crystal & space group & system & theory & remark & result \\
\hline
hexagonal Hf(101̄0)/tetragonal AgYTe₂(100) interface & - & - & ML-r2SCAN+rVV10 with HSE06 band edges & this method failed a lab check & Schottky barrier to the conduction band 0.6 eV \\
Ta₂O₅–Bi₂O₃–TeO₂ glass (59.6 mol% Ta₂O₅, 32.7 mol% Bi₂O₃, 7.7 mol% TeO₂) & - & - & ML-r2SCAN with HSE06's shift & a learned potential made the glass; this method failed a lab check & predicted Tauc optical gap 4.2 eV \\
Zn₅Mg₅S₆Se₄ & P4̄m2 & Sb interstitial (Sbᵢ) & an ML model of the study of a defect (r2SCAN, against HSE06's band edges) & further charges may be stable & energy of formation of the defect with the Fermi energy at the gap centre, in the growth limit that favours it 3.1 eV \\
GaLa₂N₃ & C2/c & Ga antisite on the La site (GaLa) & ML-r2SCAN with HSE06 band edges & further charges may be stable & (1+/0) defect level above the top of the valence band 0.2 eV \\
interface between amorphous Ta₀.₆Ge₀.₄O₂.₃ and InAlAs₂ & - & - & ML-r2SCAN with hybrid band edges & a learned potential made the glass; this method failed a lab check & conduction band offset (Ta₀.₆Ge₀.₄O₂.₃ relative to InAlAs₂) 1.2 eV \\
amorphous ZrO₂ covered by GaTa & - & - & ML-DFT (r2SCAN) & a learned potential made the glass & unrelaxed interfacial separation energy per unit area 1.3 J/m2 \\
PbSc₂CaO₆ & R3 & Sc antisite on the Pb site (ScPb), at the chemical potential limit most favorable to the defect & ML-r2SCAN with HSE06 band edges & further charges may be stable & formation energy (E_F = E_g/2) 0.7 eV \\
Zn(0001) on MgF₂(101) & - & - & ML-r2SCAN+rVV10 & this method failed a lab check & reversible work per unit area to separate the interface into two free surfaces 0.3 J/m2 \\
amorphous HfSiO₄ covered by crystalline HfZr, with 7 interfacial O atoms per nm² & - & - & ML-DFT (r2SCAN) & a learned potential made the glass & unrelaxed interfacial separation energy per unit area 1.9 J/m2 \\
Mg2Si2AsP3 & C2 & Fe on Si's site & ML-hybrid DFT (HSE06) & further charges may be stable & (1+/0) defect level above the top of the valence band 0.0 eV \\
tetragonal MgF₂(101) covered by tetragonal MgF₂(110) & - & - & ML-r2SCAN+rVV10 with HSE06 band edges & - & band offset VBM(film) − VBM(substrate) 0.0 eV \\
Y₂Ba₂O₅ & C2/m & N-on-O substitution (NO) & ML-hybrid DFT (HSE06) & further charges may be stable & (0/1−) defect level above the top of the valence band 2.0 eV \\
a-SiO₂/SrO_x/a-HfO₂ (3.6×10¹⁴ Sr atoms/cm² in the interlayer) & - & - & ML-DFT (r2SCAN) & a learned potential made the glass; this method failed a lab check; the HfO2 is largely crystalline & threshold voltage shift -1.15 V \\
Co₆Hf₃Li₁₀Si₁₀ & I4/mmm & - & ML-r2SCAN, quasi-harmonic to first order & - & average linear CTE at 300 K (r2SCAN) 15 ×10⁻⁶ K⁻¹ \\
Bi₂O₃-Al₂O₃ glass (molar ratio 62:38) & - & - & ML-r2SCAN+rVV10 & a learned potential made the glass & energy of formation ΔE_f -2.0 eV atom⁻¹ \\
Ta₅Ti₁₀C₁₂ & P31m & (0001) slab & ML-DFT (r2SCAN) & - & surface energy per unit area 2.7 J/m2 \\
TiP₃N₆ & Pnnm & (100) slab & ML-DFT (r2SCAN) & - & surface energy per unit area 1.2 J/m2 \\
Sb₄In₂O & I4/mmm & - & ML-r2SCAN+rVV10 & - & K_0 49 GPa \\
Zr₅₉N₃₃C₈ glass (ρ = 2.537 g/cm³) & - & - & ML-r2SCAN+rVV10 & a learned potential made the glass & Young's modulus 180 GPa \\
MoTl₂O₆ & P2₁/c & migration of the Tl vacancy, ion charge: 2, path: the easiest & ML-r2SCAN on a learned potential's paths & - & migration energy barrier 1.2 eV \\
ZrYO₂N & C2/m & - & ML-hybrid DFT (HSE06) & without LO-TO splitting & highest-frequency Γ mode without LO–TO splitting 767 cm⁻¹ \\
rutile RuO₂(100)/cubic Li₂AgSb(110) interface, lattice match 2 & - & - & ML-r2SCAN+rVV10 with HSE06 band edges & this method failed a lab check & Schottky barrier to the conduction band 1.1 eV \\
Cs2Ba11Zn6O18 & Cm & - & ML-GW (G0W0 from r2SCAN) & - & predicted band gap 4.1 eV \\
amorphous Al₂O₃ covered by crystalline IrRu, with 2 interfacial O atoms per nm² & - & - & ML-DFT (r2SCAN) & a learned potential made the glass; this method failed a lab check & metal gate effective work function 5.3 eV \\